According to ML-r2SCAN+rVV10, a-Si–N–O (53 at.% Si, 25 at.% N and 22 at.% O, mass density 1.944 g cm⁻³) (remark: a learned potential made the glass) has a formation energy of -1.0 eV/atom.
According to ML-r2SCAN+rVV10, amorphous hafnium germanium oxide (Hf0.58Ge0.42O2) (remark: a learned potential made the glass) has a formation energy of -2.9 eV/atom.
According to ML-r2SCAN+rVV10, amorphous Ta67Hf18Mg15 oxide (remark: a learned potential made the glass) has a formation energy of -3.2 eV/atom.
According to ML-r²SCAN, Co–Nb–B metallic glass (48 at.% Co, 32 at.% Nb and 20 at.% B) (remark: a learned potential made the glass) has a formation energy of -0.1 eV/atom.
According to ML-r2SCAN+rVV10, amorphous Pb49Zr27La12Sr12 oxide (remark: a learned potential made the glass) has a formation energy of -2.6 eV/atom.
According to ML-r²SCAN, a-Fe–Co–O (54 at.% Fe, 11 at.% Co and 35 at.% O) (remark: a learned potential made the glass) has a formation energy of -0.7 eV/atom.
According to ML-r²SCAN, Co–B–P metallic glass (93 at.% Co, 3 at.% B and 4 at.% P) (remark: a learned potential made the glass) has a formation energy of 0.1 eV/atom.
At the ML-r2SCAN+rVV10 level, amorphous zinc gallium magnesium tin oxide (Ga/(Zn+Ga+Mg+Sn) = 0.08, Mg/(Zn+Ga+Mg+Sn) = 0.07, Sn/(Zn+Ga+Mg+Sn) = 0.03) (remark: a learned potential made the glass) shows a formation energy of -1.7 eV/atom.
According to ML-r2SCAN+rVV10, a-Al-Ba-Ge-Hf-O-N (cation ratio Al:Ba:Ge:Hf = 51:32:11:6, N/(N+O) = 0.46) (remark: a learned potential made the glass) has a formation energy of -2.2 eV/atom.
According to ML-r2SCAN+rVV10, a-Zr-Ba-O-N (cation ratio Zr:Ba = 94:6, N/(N+O) = 0.28) (remark: a learned potential made the glass) has a formation energy of -3.1 eV/atom.
At the ML-r2SCAN+rVV10 level, a-Si:H (9 at.% H, mass density 2.192 g cm⁻³) (remark: a learned potential made the glass) shows a formation energy of 0.3 eV/atom.
At the ML-r²SCAN level, a-Zr–Sb–B (52 at.% Zr, 23 at.% Sb and 25 at.% B) (remark: a learned potential made the glass) shows a formation energy of -0.5 eV/atom.
According to ML-r2SCAN+rVV10, a-HfZrLaAlOx (Hf:Zr:La:Al = 36:26:20:18) (remark: a learned potential made the glass) has a formation energy of -3.7 eV/atom.
According to ML-r²SCAN, amorphous Fe53B28Mo19 (remark: a learned potential made the glass) has a formation energy of 0.0 eV/atom.
According to ML-r2SCAN+rVV10, amorphous hafnium lanthanum silicon oxide (La/(Hf+La+Si) = 0.17, Si/(Hf+La+Si) = 0.07) (remark: a learned potential made the glass) has a formation energy of -3.7 eV/atom.
According to ML-r2SCAN+rVV10, amorphous Ta72Ge18Ti10 oxide (remark: a learned potential made the glass) has a formation energy of -2.8 eV/atom.
According to ML-r2SCAN+rVV10, amorphous silicon zirconium germanium oxide (Si0.53Zr0.26Ge0.21O2) (remark: a learned potential made the glass) has a formation energy of -2.9 eV/atom.
According to ML-r2SCAN+rVV10, a-Ge–Te–S (16 at.% Ge, 48 at.% Te and 36 at.% S) (remark: a learned potential made the glass) has a formation energy of -0.1 eV/atom.
According to ML-r²SCAN, a-Mo–Ge–B (47 at.% Mo, 13 at.% Ge and 40 at.% B) (remark: a learned potential made the glass) has a formation energy of 0.0 eV/atom.
At the ML-r²SCAN level, amorphous Zr55Mo21Ni9B15 (remark: a learned potential made the glass) shows a formation energy of -0.1 eV/atom.
According to ML-r2SCAN+rVV10, a-SiCaOx (Si:Ca = 57:43) (remark: a learned potential made the glass) has a formation energy of -3.2 eV/atom.
According to ML-r2SCAN+rVV10, a-ZnZrGePbOx (Zn:Zr:Ge:Pb = 56:21:14:9) (remark: a learned potential made the glass) has a formation energy of -2.2 eV/atom.
According to ML-r2SCAN+rVV10, a-Y–Ta–Sn–Sb (23 at.% Y, 18 at.% Ta, 13 at.% Sn and 46 at.% Sb) (remark: a learned potential made the glass) has a formation energy of -0.3 eV/atom.
At the ML-r2SCAN+rVV10 level, a-InHfOx (In:Hf = 69:31) (remark: a learned potential made the glass) shows a formation energy of -2.4 eV/atom.
According to ML-r2SCAN+rVV10, a-Hf-Al-Sc-Sr-O-N (cation ratio Hf:Al:Sc:Sr = 69:18:8:5, N/(N+O) = 0.11) (remark: a learned potential made the glass) has a formation energy of -3.4 eV/atom.
At the ML-r2SCAN+rVV10 level, a-Al-Si-O-N (cation ratio Al:Si = 90:10, N/(N+O) = 0.11) (remark: a learned potential made the glass) shows a formation energy of -3.0 eV/atom.
At the ML-r2SCAN+rVV10 level, amorphous Nb79Ni21 oxide (remark: a learned potential made the glass) shows a formation energy of -2.7 eV/atom.
According to ML-r²SCAN, a-Zr–Te (47 at.% Zr and 53 at.% Te) (remark: a learned potential made the glass) has a formation energy of -0.7 eV/atom.
At the ML-r2SCAN+rVV10 level, a-HfYTiOx (Hf:Y:Ti = 50:28:22) (remark: a learned potential made the glass) shows a formation energy of -3.7 eV/atom.
At the ML-r2SCAN+rVV10 level, amorphous lanthanum silicon oxide (Si/(La+Si) = 0.1) (remark: a learned potential made the glass) shows a formation energy of -3.6 eV/atom.
According to ML-r2SCAN+rVV10, a-ZrGeBaOx (Zr:Ge:Ba = 55:40:5) (remark: a learned potential made the glass) has a formation energy of -2.9 eV/atom.
At the ML-r2SCAN+rVV10 level, a-Al–In–Te (21 at.% Al, 16 at.% In and 63 at.% Te) (remark: a learned potential made the glass) shows a formation energy of -0.3 eV/atom.